Surrogate-model predictions

Task: estimate the ML-r2SCAN+rVV10 result for Cmcm CaAg(010) on I4/mcm Ta2Ni(101).
Answer: interfacial work of separation 2.34 J/m²

Q: What does ML-r2SCAN+rVV10 give for tetragonal Zr9S2(101) with a hexagonal Ru(0001) overlayer?
A: The interfacial work of separation is 4.42 J/m².

Q: What does ML-r2SCAN+rVV10 give for rhombohedral PdCoO2(01-15) with a C49 ZrSi2(010) overlayer?
A: The interfacial work of separation is 4.39 J/m².

Task: estimate the ML-r2SCAN+rVV10 result for tetragonal CdZnTe2(100) [zincblende (110)] with a rhombohedral NdAlO3(10-14) overlayer.
Answer: interfacial work of separation 0.65 J/m²

Task: estimate the ML-r2SCAN+rVV10 result for Os(0001) on Si3N4(0001) (β-silicon nitride structure) (remark: this method failed its lab check).
Answer: interfacial work of separation 2.86 J/m²

Q: What does ML-r2SCAN+rVV10 give for pyrochlore Ca2Ta2O7(110) with a monoclinic ScTaO4(110) overlayer?
A: The interfacial work of separation is 1.07 J/m².

Task: estimate the ML-r2SCAN+rVV10 result for Pnma Pt2Ge3(100) on P63/mmc AuSn(10-11).
Answer: interfacial work of separation 2.14 J/m²

Q: What does ML-r2SCAN+rVV10 give for hexagonal NiSb(10-11) with a bcc V(100) overlayer?
A: The interfacial work of separation is 3.87 J/m².